* Na18Cd11Sn10S38 (#1): ML-r²SCAN shear modulus μ 11 GPa
* Cu5P2O10 (P-3m1): ML-r2SCAN+U shear modulus μ 39 GPa
* RhGeSe (#146): ML-r2SCAN+rVV10 shear modulus μ 78 GPa
* ordered In0.75Ga0.25Te (#164): ML-r²SCAN shear modulus μ 10 GPa